# A fitted model's guesses for real and hypothetical materials

Calculations on AlSb3(PO4)6 (space group No. 146) with ML-r²SCAN+U and HSE06 yield a largest harvesting figure of 0.1 GPa.

Calculations on SrO2 (space group No. 33) with ML-DFT (r2SCAN) yield a largest harvesting figure of 0.3 GPa.

With ML-DFT (r2SCAN), we obtain for Rb6MgO4 (space group No. 186) a largest harvesting figure of 0.1 GPa.

Calculations on Li4CdSi2S7 (space group No. 9) with ML-DFT (r2SCAN) yield a largest harvesting figure of 1.0 GPa.